Substitutional chromium on the copper site (Cr_{Cu}) in Cu3NbS2Se2 in Cmm2, no. 35 was studied in ML-r2SCAN with HSE06 band edges (remark: further charges may be stable), where its (+/0) charge transition level above the VBM equals 0.63 eV. A dilute Sn solute in Hf in P63/mmc was studied in ML-r2SCAN meta-GGA, where its heat of solution with respect to the pure elemental solute equals -0.83 eV.